Neither calculated nor measured, every value below is a machine-learned model's estimate of what the named method would find. Some random noise has been added.

The ML-estimated r2SCAN+rVV10 impurity-modified work of separation for Nb(110) in contact with rock salt-type LiF(110) across an interface containing 6.0 atoms of P per square nanometre (remark: this method failed a lab check: a work of adhesion's change between two substrates) is 0.41 J/m2.
Entry for Pd2Ge (Fe2P type) on Ge(111) with Mg substituting for Ge at the interface (remark: an idealized interface): ML-estimated r2SCAN interfacial segregation energy (energy at the preferred interface site, taking the semiconductor interior as zero) = -1.7 eV.
The ML-estimated HSE06 value of the binding energy (cost of moving the two defects far apart, all species neutral) for a defect pair in SiGe, ordered as zinc blende (the real alloy is random) with interstitial B next to Hf occupying one Si site is 1.5 eV.
The ML-estimated HSE06 data give the pair stabilization energy (energy saved by combining two neutral defects into a neutral complex) for the nearest-neighbour configuration of a single H atom replacing O and the Cr_In substitutional defect in In2O3 (Ia-3) as -0.5 eV.
Question: For a single C atom replacing Si at the V3Si/SiGe(110) interface (remark: an idealized interface), what is the segregation energy (negative when the best interface site is more stable than a site inside the semiconductor) in ML-estimated r2SCAN? Answer: about -0.4 eV.
If ML-estimated HSE06 is used for Ba at a site normally held by Si and a single Ni interstitial side by side in silicon, the resulting binding energy (energy released when two neutral defects form a neutral pair) is 1.8 eV.
ML-estimated r2SCAN puts the dopant segregation energy (positive if the dopant prefers the semiconductor interior to every interface site) for the Na interstitial located at the Ge(001)/Zr3Au (relaxed from COD 1510331) boundary (remark: an idealized interface) at -1.4 eV.
The entry for the first-neighbour pair formed by the Mo_Ge substitutional defect and interstitial W in germanium records the ML-estimated HSE06 pair binding energy (neutral charge states, negative if unbound) as 2.53 eV.
Evaluating the segregation energy (minimum dopant energy over interface sites minus its energy within the semiconductor) for the VIr3/Si(111) interface with a single Al interstitial (remark: an idealized interface) with ML-estimated r2SCAN gives -2.5 eV.
Modelling SiGe (F-43m) with Ta substituting for Si sitting right next to substitutional Pt on the Si site with ML-estimated HSE06, one finds that the association energy (energy released on pairing, with all species neutral) is about 1.63 eV.
System: P substituting for Si at the interface of Si(001) with an overlayer of amorphous AlO1.29N0.14 (remark: an idealized interface; a learned potential made the glass); functional: ML-estimated r2SCAN; dopant segregation energy: -0.4 eV.
The ML-estimated HSE06 functional places the binding energy (cost of moving the two defects far apart, all species neutral) for the nearest-neighbour pair of one Sr atom in place of a host Ga atom and an extra Hf atom between lattice sites in zinc-blende GaSb at 2.2 eV.
[ML-estimated r2SCAN] The solute segregation energy (energy with the dopant at its preferred interface site less that with it in the semiconductor) for an interstitial W atom at an interface site in the PtSi (MnP type)/SiGe(110) stack (remark: an idealized interface) is about -2.1 eV.
Going by ML-estimated r2SCAN, the work of separation (relaxed, with the impurity staying on whichever surface gives the lower energy) for Al(001)/Mo2C(110) (ζ-Fe2N structure) with 1.0e15 N atoms per square centimetre between film and substrate (remark: not checked against measurements) should be 2.4 J/m2.
